# Surrogate-model predictions for materials that may not exist (not calculations)

1. MoSi$_{2}$(001) [I4/mmm] deposited on BiAlO$_{3}$(11$\bar{2}$0) [R3c]: ML-r2SCAN+rVV10 shortest distance across 1.64 Å
2. TaB$_{2}$(10$\bar{1}$2) [P6/mmm] deposited on HfO$_{2}$(110) [Pca2$_{1}$]: ML-r2SCAN+rVV10 shortest distance across 1.98 Å
3. HfZrO$_{4}$(001) [P$\bar{1}$] [baddeleyite (001)] deposited on InGaN$_{2}$(100) [Pmc2$_{1}$] [wurtzite (11-20)]: ML-r2SCAN+rVV10 shortest distance across 1.93 Å
4. SiC$_{2}$N$_{4}$(100) [Pn$\bar{3}$m] deposited on TaTe$_{4}$(100) [P4/mcc]: ML-r2SCAN+rVV10 shortest distance across 2.15 Å
5. Ta$_{2}$B(101) [I4/mcm] deposited on BaMoO$_{3}$(100) [Pm$\bar{3}$m]: ML-r2SCAN+rVV10 shortest distance across 2.02 Å
6. CsPbBr$_{3}$(100) [Pm$\bar{3}$m] deposited on RbBr(100) [Fm$\bar{3}$m]: ML-r2SCAN+rVV10 shortest distance across 3.23 Å
7. R-3m PtCoO2(0001) on Cc Ga2Se3(010): ML-r2SCAN+rVV10 shortest distance across 2.37 Å
8. LaCu$_{2}$(10$\bar{1}$1) [P6/mmm] deposited on MnPd(110) [P4/mmm]: ML-r2SCAN+rVV10 shortest distance across 2.49 Å